Surrogate-model predictions for real and hypothetical materials (not calculations).

Compound & Space group & Method & Formation enthalpy [eV/atom] \\
\hline
Rh$_{4}$In$_{3}$Sn intermetallic & #139 & ML-r2SCAN+D4 & -0.5 \\
La(CO$_{3}$)F & #189 & ML-DFT-r2SCAN & -2.9 \\
RuN2O2F4 & C2/m & ML-r2SCAN+rVV10 & -1.1 \\
sodium gallium germanide Na$_{2}$GaGe$_{2}$ & #71 & ML-DFT-r2SCAN & -0.1 \\
Ga2Y3S8 & Cmce & ML-DFT-r2SCAN & -1.6 \\
Sc$_{10}$Ge$_{3}$In$_{3}$ & #189 & ML-DFT-r2SCAN & -0.7 \\
ScAlSe3 & Pnma & ML-DFT-r2SCAN & -1.5 \\
Tm$_{5}$Pt$_{2}$ intermetallic & #15 & ML-r2SCAN+rVV10 & -0.9 \\